Estimates, from a fitted model

# ML-estimated transverse sound velocity [km/s]; ML-estimated highest Γ-point phonon frequency [cm^-1]
intermetallic Ba0.92Sr0.08 1.32 98.0
Ti2InC0.75O0.25 3.81 625
ZrNiMo 2.68 305
intermetallic KTi3 2.44 286
Mg2Si2As3P 3.01 462
CoSbTe 2.89 266
CoGe3S6 2.50 413
Er0.97Dy0.03SbPd 2.29 180
F2 1.38 1108
LaSi0.0194C0.9506 2.39 843
Cs2AgBr3 (cesium silver bromide) 1.16 141
TcI4 (technetium(IV) iodide) 1.22 241
WGe 2.91 286
Si6.61Sb5.39Ni4 2.89 361
HLuS2 2.12 1695
Dy2Se3 (dysprosium sesquiselenide) 2.16 210